Estimates, from a fitted model

For each compound: ML-estimated thermal conductivity [W/(m K)]; ML-estimated bulk modulus [GPa]
Ti$_3$GeSe$_8$ = 1.37 41.6
MgSnAs$_2$ = 5.6 54
Zn(BiS$_2$)$_2$ = 0.90 36.8
LuAl3Sn3C6 = 20.2 118
Cu$_3$NbS$_{3.3}$Se$_{0.7}$ = 2.88 44.7
K2NiMo2H12O14 = 1.47 26.4
RbSc$_{12}$S$_{10}$ = 12.5 87
VSO = 3.80 71